Properties predicted by machine learning (not calculations)

[ML-r2SCAN meta-GGA] Ca3Ga3Ge2PaO14 in P321, (10-10) surface: ionization energy = 6.78 eV
[ML-HSE06 with spin–orbit coupling] AlAs0.5625P0.4375/In0.5Al0.3125Ga0.1875As, (001) orientation, at the in-plane lattice constant of InP (remark: this method failed a lab check): hole barrier from the first layer into the second = -0.31 eV